Machine-learning estimates, not calculations

compound; method; remark; result
P-6m2 NbN(10-10) on F-43m InP(100); estimated r²SCAN+rVV10; this method failed a lab check: work of separation; work of interfacial separation 1.25 J/m^2
cubic iron (111)/hexagonal zirconium (0001); estimated r²SCAN+rVV10; -; work of interfacial separation 4.5 J/m^2
tetragonal ditungsten boride (211)/cubic cesium chloride (100); estimated r²SCAN+rVV10; this method failed a lab check: work of separation; work of interfacial separation 0.68 J/m^2
hexagonal holmium (10-10)/tetragonal dicobalt boride (211); estimated r²SCAN+rVV10; -; work of interfacial separation 3.95 J/m^2
P6322 Ni3N(0001) on P63/mmc Ti2GaN(0001); estimated r²SCAN+rVV10; -; work of interfacial separation 5.99 J/m^2
tetragonal titanium aluminide (110)/monoclinic hafnium tritelluride (001); estimated r²SCAN+rVV10; -; work of interfacial separation 1.39 J/m^2
cubic ZrRh3 (100)/orthorhombic potassium triselenide (110); estimated r²SCAN+rVV10; this method failed a lab check: work of separation; work of interfacial separation 2.23 J/m^2
body-centered cubic vanadium (100)/hexagonal NbAu2 (10-11); estimated r²SCAN+rVV10; -; work of interfacial separation 3.7 J/m^2
tetragonal niobium tetratelluride (110)/rhombohedral perovskite LaCuO3 (10-14); estimated r²SCAN+rVV10; -; work of interfacial separation 0.64 J/m^2
P-3m1 HfTe2(0001) on Fm-3m Ag(110); estimated r²SCAN+rVV10; -; work of interfacial separation 0.85 J/m^2
cubic bismuth orthosilicate (110)/t-HfO2 (100); estimated r²SCAN+rVV10; -; work of interfacial separation 1.4 J/m^2
body-centered cubic tantalum (110)/orthorhombic gold(III) oxide (010); estimated r²SCAN+rVV10; this method failed a lab check: work of separation; work of interfacial separation 7.95 J/m^2
Ni(001) on HfSi(210) (FeB structure); estimated r²SCAN+rVV10; this method has passed no lab check, and failed one on pairs that react; work of separation (WoS) 4.18 J/m^2
cubic YbHg (110)/antifluorite sodium telluride (110); estimated r²SCAN+rVV10; this method failed a lab check: work of separation; work of interfacial separation 1.01 J/m^2
Fm-3m Rh2P(100) on Pnma GdScO3(001); estimated r²SCAN+rVV10; this method failed a lab check: work of separation; work of interfacial separation 2.22 J/m^2
Mg-ended potassium magnesium fluoride (001) (cubic perovskite type) with an iridium (111) overlayer; estimated r²SCAN+rVV10; this method failed a lab check: a work of adhesion's change between two substrates; work of separation (WoS) 0.57 J/m^2